Surrogate-model predictions

crystal & functional & remark & work of separation [J m-2] \\
\hline
P41212 Ti5Si4(100) on Pm-3m CoGa(111) & ML-r2SCAN+rVV10 & - & 4.83 \\
orthorhombic Cu3Sn (100) grown on L12 Ni3Si (110) & ML-r2SCAN+rVV10 & - & 3.62 \\
λ-LaBO3 (100) grown on rhombohedral BiI3 (01-12) & ML-r2SCAN+rVV10 & - & 0.5 \\
monoclinic Pt3Si (110) grown on cubic NaCl (100) & ML-r2SCAN+rVV10 & this method failed a lab check: work of separation & 0.48 \\
Al (111) coating on FeB-structured TiB (101) & ML-r2SCAN+rVV10 & this method has passed no lab check, and failed one on pairs that react & 3.02 \\
cubic ScPdSb (110) grown on cubic CdSe (100) & ML-r2SCAN+rVV10 & - & 1.6 \\
monoclinic LaTaO4 (100) grown on cubic Li2S (110) & ML-r2SCAN+rVV10 & - & 1.38 \\
tetragonal BaTiO3 (110) grown on cubic C (111) & ML-r2SCAN+rVV10 & - & 1.92 \\
trigonal NiTe2 (0001) grown on zircon-type HfSiO4 (100) & ML-r2SCAN+rVV10 & this method failed a lab check: work of separation & 0.35 \\
cubic TiN (100) grown on cubic Ti2C (100) & ML-r2SCAN+rVV10 & - & 4.5 \\
P63/mcm Ti5Si3(0001) on Im-3m Ta(110) & ML-r2SCAN+rVV10 & - & 4.25 \\
P63/mmc Re(0001) on Immm LiC(101) & ML-r2SCAN+rVV10 & this method failed a lab check: work of separation & 2.21 \\
Fm-3m Au(110) on Cmcm ZrGe2(010) & ML-r2SCAN+rVV10 & - & 2.41 \\
Ir(111) on TaC(110) (rock salt structure) & ML-r2SCAN+rVV10 & this method has passed no lab check, and failed one on pairs that react & 5.15 \\
Pu2C3-type Y2C3 (110) grown on tetragonal Mo5Si3 (110) & ML-r2SCAN+rVV10 & - & 2.91 \\
tetragonal MoO2 (101) grown on orthorhombic PtSi (100) & ML-r2SCAN+rVV10 & - & 2.04 \\
tetragonal TiH2 (101) grown on cubic SrF2 (111) & ML-r2SCAN+rVV10 & this method failed a lab check: work of separation & 0.35 \\
fluorite-type DyH2 (110) grown on cubic SrTl (100) & ML-r2SCAN+rVV10 & - & 1.13 \\
NaCl-type InTe (100) grown on tetragonal PaAs2 (001) & ML-r2SCAN+rVV10 & - & 0.7 \\
orthorhombic HfSi2 (001) grown on tetragonal Ba2PbO4 (110) & ML-r2SCAN+rVV10 & this method failed a lab check: work of separation & 2.78 \\
SiC (110) [F-43m] grown on cubic HfO2 (110) & ML-r2SCAN+rVV10 & - & 2.35 \\
orthorhombic V3B4 (110) grown on orthorhombic Ba2PdF6 (100) & ML-r2SCAN+rVV10 & this method failed a lab check: work of separation & 1.54 \\
face-centered cubic Rh (110) grown on tetragonal HfSiS (001) & ML-r2SCAN+rVV10 & - & 2.08 \\
face-centered cubic Au (100) grown on β-Co (110) & ML-r2SCAN+rVV10 & - & 3.24 \\